Estimated by a model fitted to DFT

compound, symmetry, case, method, remark, result
gallium mononitride (GaN), -, C-on-Ga substitution adjacent to a Ga interstitial, ML-HSE06, -, pair binding energy (positive if bound) for E_F at the VBM 1 eV
carborundum (SiC), F-43m, "interstitial F diffusion, 3C, +1 charge state", ML-predicted r2SCAN, -, migration barrier 2.24 eV
indium monophosphide (InP), -, C-on-P substitution adjacent to a Mn-on-In substitution, estimated HSE06, -, pair binding energy (positive if bound) for E_F at midgap -0.13 eV
wurtzite beryllium monoxide, -, Fe in an interstitial position adjacent to K in an interstitial position, ML-HSE06, shallow levels aren't counted, (2+/+) CTL above the VBM 4.81 eV
zinc-blende Si0.5Ge0.5, F-43m, "missing Si atom adjacent to Cu in an interstitial position, ordered alloy", ML-predicted HSE06, -, pair binding energy (positive if bound) for neutral pair from neutral constituents 2.03 eV
hafnium(IV) oxide (HfO2), Pca21, Al-on-Hf substitution adjacent to an As-on-O substitution, surrogate HSE06, shallow levels aren't counted, (2+/0) CTL above the VBM 2.65 eV
alpha-quartz silicon(IV) oxide, -, F-on-O substitution adjacent to a S-on-O substitution, ML-HSE06, shallow levels aren't counted, (2+/+) CTL below the CBM 7.29 eV
rutile SnO2, P42/mnm, Be on Sn's site next to interstitial Fe, estimated HSE06, shallow levels aren't counted, (+/0) CTL above the VBM 1.63 eV
2H-WSe2, P63/mmc, Sr on W's site next to interstitial K, ML-predicted HSE06, -, pair binding energy (positive if bound) for E_F at the VBM 0.31 eV
sinoite (disilicon dinitride oxide), -, Fe in an interstitial position adjacent to Na in an interstitial position, ML-estimated HSE06, shallow levels aren't counted, (2+/+) CTL above the VBM 2.45 eV
yttrium oxide fluoride (YOF), R-3m, "interstitial As diffusion, rhombohedral, -1 charge state", ML-estimated r2SCAN, -, migration barrier 1.65 eV
alpha-aluminum(III) oxide, -, As-on-Al substitution adjacent to an In-on-Al substitution, estimated HSE06, -, pair binding energy (positive if bound) for As_Al^{2-} + In_Al^{2-} → (As_Al-In_Al)^{4-} 0.01 eV